Machine-learning estimates, not calculations

Calculations on a Hf3Al3C5(0001)/AuZn(111) junction with surrogate r2SCAN+rVV10 yield a work of separation of 2.61 J/m².
With surrogate r2SCAN+rVV10, we obtain for a LaNi2(110)/ZnP2(001) junction (remark: this method failed a lab check: work of separation) a work of separation of 1.85 J/m².
Calculations on a Ti2Se(100)/V(100) junction with surrogate r2SCAN+rVV10 yield a work of separation of 3.57 J/m².
With surrogate r2SCAN+rVV10, we obtain for a MgCO3(10-14)/Cs2PbCl6(100) junction a work of separation of 0.18 J/m².
Calculations on Fm-3m ScSb(100) on I-42d CdSnAs2(100) with surrogate r2SCAN+rVV10 (remark: this method failed a lab check: work of separation) yield a work of separation of 0.72 J/m².
Calculations on a NbRu(101)/cubic ZnS(110) junction with surrogate r2SCAN+rVV10 (remark: this method failed a lab check: work of separation) yield a work of separation of 2.16 J/m².
Calculations on a Cu3PSe4(110)/K3Bi(0001) junction with surrogate r2SCAN+rVV10 yield a work of separation of 0.84 J/m².
Calculations on a CoPt(100)/δ-NbN(100) junction with surrogate r2SCAN+rVV10 yield a work of separation of 2.95 J/m².
With surrogate r2SCAN+rVV10, we obtain for a Mg3Nb6O11(11-20)/CaCN2(01-12) junction a work of separation of 1.01 J/m².
With surrogate r2SCAN+rVV10, we obtain for a BaPd(010)/MgTa2O6(100) junction (remark: this method failed a lab check: work of separation) a work of separation of 1 J/m².
With surrogate r2SCAN+rVV10, we obtain for a Pt(100)/PdCoO2(01-15) junction a work of separation of 3.01 J/m².
Calculations on a Bi2Al4O9(100)/LaTaO4(100) junction with surrogate r2SCAN+rVV10 yield a work of separation of 0.89 J/m².